Read every value below as a machine-learned estimate of what the stated method would give, not as a calculation or measurement. Some random noise has been added.

Based on ML-predicted HSE06, the binding energy of the added interstitial for a dopant-vacancy complex of composition Al2V in Si (Fd-3m) with an interstitial Pt atom attached (remark: all defects neutral) is estimated at 4.4 eV.
The ML-predicted HSE06 functional places the complex binding energy (sum of the two neutral formation energies minus that of the neutral pair) for HfSiO4 with the Bi-on-Si substitution sitting right next to the V_Si defect at about 5.58 eV.
Within ML-predicted r2SCAN, the segregation energy per atom (most stable interface position minus a position inside the semiconductor) for the PdSi/Si(110) interface with one Mn atom in an interstitial position (remark: an idealized interface) comes to -1.3 eV.
Turning to the Cr(110)/rock salt-type NbN(110) stack with 7.3 atoms/nm² of O between the layers (remark: not checked against measurements), the ML-predicted r2SCAN relaxed work of separation amounts to 2.13 J/m².
Turning to Sb occupying one Si site and one Pd atom in an interstitial position in adjacent positions in the SiGe, ordered as zinc blende (the real alloy is random) lattice, the ML-predicted HSE06 neutral-pair binding energy amounts to 0.05 eV.
Result for a vacancy left by a missing O atom directly beside substitutional S on the O site in α-quartz SiO2, ML-predicted HSE06 level, pair stabilization energy (energy saved by combining two neutral defects into a neutral complex): 0.1 eV.
[ML-predicted r2SCAN+rVV10] The relaxed work of separation for corundum-type In2O3(11-20) coated with Co(0001), with 8.7 atoms of S per square nanometre at the boundary (remark: this method failed a lab check: a work of adhesion's change between two substrates) is about 0.4 J/m2.
System: substitutional Zn at the junction of Pd2Si and Ge(111) (remark: an idealized interface); functional: ML-predicted r2SCAN; best-site segregation energy: -1.15 eV.
Entry for a layer of Ga(010) on a substrate of wurtzite-type BeO(11-20) with B at a dose of 8.9e14 cm^-2 sandwiched between them (remark: this method failed a lab check: a work of adhesion's change between two substrates): ML-predicted r2SCAN+rVV10 separation energy per unit area (after relaxation, impurity kept on the side that minimizes the energy) = 0.38 J/m2.
[ML-predicted r2SCAN] The work of separation (relaxed separated slabs minus the joined interface, per unit area, with the impurity on its preferred side) for Sb(0001) in contact with cubic perovskite-type KMgF3(110) across an interface containing an amount of Cl equivalent to 1.75 ML (remark: not checked against measurements) is about 0.19 J/m2.
The short answer is that the ML-predicted HSE06 binding energy (cost of moving the two defects far apart, all species neutral) for the nearest-neighbour pair of interstitial Ti and the Au-on-Si substitution in Si is 1.4 eV.
